# Output of a DFT surrogate for possibly hypothetical materials

[ML-r2SCAN meta-GGA] a-SiO2 covered by crystalline manganese (remark: a learned potential made the glass; this method failed a lab check): effective work function = 4.31 eV
[ML-r2SCAN meta-GGA] a-SiO2 covered by Tl3In (remark: a learned potential made the glass; this method failed a lab check): effective work function = 3.73 eV
[ML-r2SCAN meta-GGA] a-ZrO2 covered by Nb3Ru, interfacial oxygen 2 nm⁻² (remark: a learned potential made the glass; this method failed a lab check): effective work function = 3.92 eV
[ML-r2SCAN meta-GGA] a-ZrO2 covered by crystalline Ti3Ta, interfacial oxygen 7 nm⁻² (remark: a learned potential made the glass; this method failed a lab check): effective work function = 3.66 eV
[ML-r2SCAN meta-GGA] crystalline Nb3ScC4 on amorphous ZrO2 with 2 O/nm² between them (remark: a learned potential made the glass; this method failed a lab check): effective work function = 3.63 eV
[ML-r2SCAN meta-GGA] a-Al2O3 covered by crystalline OsPt, interfacial oxygen 4.5 nm⁻² (remark: a learned potential made the glass; this method failed a lab check): effective work function = 6.01 eV
[ML-r2SCAN meta-GGA] a-Al2O3 covered by crystalline vanadium nitride, interfacial oxygen 4.5 nm⁻² (remark: a learned potential made the glass; this method failed a lab check): effective work function = 5.59 eV
[ML-r2SCAN meta-GGA] a-HfO2 covered by thallium, interfacial oxygen 4.5 nm⁻² (remark: a learned potential made the glass; this method failed a lab check): effective work function = 4.92 eV